These calculated values have been blurred a little, so none is exact

When the C_O-V_O pair in ferroelectric orthorhombic HfO2 is calculated with approximate HSE06, the energy released by the reaction C_O(-2) + v_O(0) → C_O–v_O(-2) is 0.26 eV.